Sr3Al2Si (P4/mmm) was studied in ML-r2SCAN, where its imaginary part of the dielectric constant due to interband transitions at 0.5 eV equals 22.9.

TlHf4S8 (R-3m) was studied in ML-r2SCAN+rVV10, where its imaginary part of the dielectric constant due to interband transitions at 0.5 eV equals 2.47.

SmAsSe (I4/mmm) was studied in ML-r2SCAN, where its imaginary part of the dielectric constant due to interband transitions at 0.5 eV equals 8.4.

Within ML-r2SCAN, Sc2Ta4Co7Ni7 (P-31m) is found to have an imaginary part of the dielectric constant due to interband transitions at 0.5 eV of 70.

CaLa2PdY3Ge2 (Amm2) was studied in ML-r2SCAN, where its imaginary part of the dielectric constant due to interband transitions at 0.5 eV equals 40.3.

Ca3Cu2In3 (Cmcm) was studied in ML-r2SCAN, where its imaginary part of the dielectric constant due to interband transitions at 0.5 eV equals 75.

Within ML-r2SCAN, Zr2TiAl3 (R-3m) is found to have an imaginary part of the dielectric constant due to interband transitions at 0.5 eV of 56.

ZrNiBi2 (P4/nmm) was studied in ML-r2SCAN+rVV10, where its imaginary part of the dielectric constant due to interband transitions at 0.5 eV equals 64.

BaPd3Sn2 (P6/mmm) was studied in ML-r2SCAN, where its imaginary part of the dielectric constant due to interband transitions at 0.5 eV equals 38.9.

Ba6AsP2S (P21/c) was studied in ML-r2SCAN+rVV10, where its imaginary part of the dielectric constant due to interband transitions at 0.5 eV equals 3.29.

Y4Cu3Ga16 (P4/mmm) was studied in ML-r2SCAN, where its imaginary part of the dielectric constant due to interband transitions at 0.5 eV equals 105.

Within ML-r2SCAN, ordered LaPt2Sb0.5As1.5 (P-4m2) is found to have an imaginary part of the dielectric constant due to interband transitions at 0.5 eV of 57.

Within ML-r2SCAN, MgCr3Al9 (C2/m) is found to have an imaginary part of the dielectric constant due to interband transitions at 0.5 eV of 80.

Within ML-r2SCAN, Ba4Al4CuAg7Te4 (I-4m2) is found to have an imaginary part of the dielectric constant due to interband transitions at 0.5 eV of 27.5.

Al5ZnSbPd4 (C2/c) was studied in ML-r2SCAN, where its imaginary part of the dielectric constant due to interband transitions at 0.5 eV equals 83.

Ag3Zn (C2/m) was studied in ML-r2SCAN, where its imaginary part of the dielectric constant due to interband transitions at 0.5 eV equals 55.

Within ML-r2SCAN, SiTa3 (Cmmm) is found to have an imaginary part of the dielectric constant due to interband transitions at 0.5 eV of 66.

Y4MgAgGa2 (R-3m) was studied in ML-r2SCAN, where its imaginary part of the dielectric constant due to interband transitions at 0.5 eV equals 29.7.

Gd4ZnIn3 (P4/mmm) was studied in ML-r2SCAN, where its imaginary part of the dielectric constant due to interband transitions at 0.5 eV equals 33.7.

Within ML-r2SCAN, Ca2Pd3Au2 (C2/m) is found to have an imaginary part of the dielectric constant due to interband transitions at 0.5 eV of 48.

Within ML-r2SCAN, SrSc5 (Cmmm) is found to have an imaginary part of the dielectric constant due to interband transitions at 0.5 eV of 47.

Within ML-r2SCAN, Hf3Fe2Cu6Pt5 (P-6m2) is found to have an imaginary part of the dielectric constant due to interband transitions at 0.5 eV of 77.

Within ML-r2SCAN, Sc3TeS2 (P-3m1) is found to have an imaginary part of the dielectric constant due to interband transitions at 0.5 eV of 57.

Within ML-r2SCAN, SrIrZnSn (R3m) is found to have an imaginary part of the dielectric constant due to interband transitions at 0.5 eV of 34.6.